formula, symmetry, theory, result
Ba4Sn3TeAs6Se24, "C2, #5", ML-r2SCAN + SOC, conduction-electron spin splitting 5.4 meV
UIr3P2, "P6/mmm, #191", ML-r²SCAN, imaginary part of the interband dielectric function at 3 eV 16.6